Q: What does ML-r2SCAN give for the (011) surface of MoPt9Rh4C5 (Cmcm)?
A: The surface energy is 1.77 J/m².

Q: What does ML-r2SCAN+rVV10 give for the (13-1) surface plane of LaTa2GaO8 (C2)?
A: The surface energy is 1.31 J/m².

Q: What does ML-r2SCAN give for the (100) surface plane of BiInO3 (bismuth indate) (Pnma)?
A: The surface energy is 0.90 J/m².

Q: What does ML-r2SCAN+rVV10 give for the (210) surface plane of La3CTe (Pm-3m)?
A: The surface energy is 0.80 J/m².

Task: estimate the ML-r2SCAN result for the (40-1) surface plane of KCuAu2S2 (C2/m).
Answer: surface energy 0.30 J/m²

Task: estimate the ML-r2SCAN result for the (010) surface plane of Pd4CrGe3 (Pm).
Answer: surface energy 1.30 J/m²

Q: What does ML-r2SCAN give for the (001) surface plane of perovskite calcium stannate?
A: The surface energy is 1.47 J/m².

Q: What does ML-r2SCAN give for the (211) surface plane of ZrCdAl2As4 (I-4)?
A: The surface energy is 0.76 J/m².

Q: What does ML-r2SCAN give for the (110) surface plane of Mo9NiSi6 (P4/mbm)?
A: The surface energy is 2.32 J/m².

Task: estimate the ML-r2SCAN result for the (111) surface plane of Cu3LaS4 (I-42m).
Answer: surface energy 0.48 J/m²

Task: estimate the ML-r2SCAN result for the (11-21) surface plane of Y3Mg3Pt2Ag (P-62m).
Answer: surface energy 1.09 J/m²

Q: What does ML-r2SCAN give for the (112) surface plane of ScPS4 (scandium thiophosphate) (I41/acd)?
A: The surface energy is 0.24 J/m².

Q: What does ML-r2SCAN+rVV10 give for the (001) surface plane of YAlAs2 (I41/amd)?
A: The surface energy is 0.71 J/m².

Q: What does ML-r2SCAN give for the (110) surface plane of KLa2IrO6 (P21/c)?
A: The surface energy is 0.79 J/m².

Task: estimate the ML-r2SCAN result for the (010) surface of TiNb2 (P21/m).
Answer: surface energy 2.20 J/m²

Q: What does ML-r2SCAN+rVV10 give for the (0001) surface of YMgGe2Te6 (R3)?
A: The surface energy is 0.15 J/m².

Task: estimate the ML-r2SCAN result for the (001) surface plane of Ni8(NH2)3(OH)2F11 (P1).
Answer: surface energy 0.36 J/m²

Q: What does ML-r2SCAN give for the (021) surface plane of CuCd8In15Br32 (Cm)?
A: The surface energy is 0.11 J/m².

Q: What does ML-r2SCAN give for the (21-32) surface plane of Al4Co21Si4B2 (P-3m1)?
A: The surface energy is 2.32 J/m².

Task: estimate the ML-r2SCAN result for the (100) surface plane of TiVO2 (P4/mmm).
Answer: surface energy 1.50 J/m²

Q: What does ML-r2SCAN+rVV10 give for the (011) surface plane of GeSi2N4 (Pna21)?
A: The surface energy is 2.56 J/m².

Task: estimate the ML-r2SCAN+rVV10 result for the (001) surface plane of KSrV3PtBi4 (P4/nmm).
Answer: surface energy 0.30 J/m²

Task: estimate the ML-r2SCAN result for the (001) surface plane of Ag2HfSiO5 (P21/c).
Answer: surface energy 0.79 J/m²

Task: estimate the ML-r2SCAN result for the (310) surface plane of TiCrP (Cm).
Answer: surface energy 1.96 J/m²